Approximate values from a learned model for known or invented materials (not calculations).

1. Mg4Co2Rh5Sb4 (P-42m): ML-r²SCAN size of the spin polarisation at Fermi level 0.4 %
2. Cr2OsO6 (P-1): ML-r2SCAN+U size of the spin polarisation at Fermi level 34.6 %
3. Mn11Si3B14Pd7 (P1): ML-r²SCAN size of the spin polarisation at Fermi level 1.1 %
4. Pb2SrLaRu2Ta2O12 (P42/nnm): ML-r²SCAN size of the spin polarisation at Fermi level 92.2 %
5. Er2Mo4Zn3B6 (R-3m): ML-r²SCAN (remark: 4f moments left out) size of the spin polarisation at Fermi level 3.0 %
6. ScRe2Ni7Ge10 (P3m1): ML-r²SCAN size of the spin polarisation at Fermi level 1.7 %
7. Zr3Co2SiIr6 (R-3m): ML-r²SCAN size of the spin polarisation at Fermi level 0.9 %
8. ThCo2Pt3 (Cmmm): ML-r²SCAN size of the spin polarisation at Fermi level 25.0 %